Surrogate-model predictions

4H-SiC (P63mc), F on Si's site next to interstitial O / surrogate HSE06 / binding energy at E_F = mid-gap: 3.57 eV
zinc-blende GaAs, single H interstitial in the first coordination shell of Li substituting for Ga / surrogate HSE06 / binding energy, neutral complex from neutral partners: 2.37 eV
bixbyite Y2O3, Al on Y's site next to Ta on Y's site / surrogate HSE06 (remark: shallow levels aren't counted) / position of the 0/-1 level above the VBM: 5.19 eV
HfZrO4 (Pc), one Ge atom in place of a host Hf atom adjacent to substitutional Re on the Zr site, an ordered alloy / ML-estimated HSE06 (remark: shallow levels aren't counted) / transition level below conduction band (+3/+2): 2.97 eV